Estimates for ideal, clean interfaces

{"formula": "I4/mcm Cr5B3(112) on Fm-3m La(111)", "xc": "ML-predicted r²SCAN+rVV10", "separation work [J m⁻²]": 3.53}
{"formula": "Sb2Te2Se (0001) covered by NdZn (100)", "xc": "ML-predicted r²SCAN+rVV10", "remark": "this method failed a lab check: work of separation", "separation work [J m⁻²]": 1.95}